Properties predicted by machine learning.

Within ML-r²SCAN, RaPdO3 (radium palladium oxide) (P63mc) is found to have a hole eff. mass of 3.3 mₑ. SrPb2Ti2O7 (R32) was studied in ML-r²SCAN, where its hole eff. mass equals 1.92 mₑ. Within ML-r²SCAN, Li2Sn9(P4O13)2(P2O7)2 (P-1) is found to have a hole eff. mass of 4.2 mₑ. Within ML-r2SCAN+rVV10, CsCu3Br7 (cesium copper bromide) (C2/m) is found to have a hole eff. mass of 3.5 mₑ. CuMn2O8 (copper manganese oxide) (P-3) was studied in ML-r2SCAN+rVV10, where its hole eff. mass equals 6.3 mₑ. Within ML-r²SCAN, Rb2AgNpO4 (C2/m) is found to have a hole eff. mass of 7.4 mₑ. Li2Ag2HfTe4 (lithium silver hafnium telluride) (C222) was studied in ML-r2SCAN+rVV10, where its hole eff. mass equals 0.63 mₑ. Within ML-r²SCAN, CuZn2InS4 (copper zinc indium sulfide) (I-42m) is found to have a hole eff. mass of 1.14 mₑ.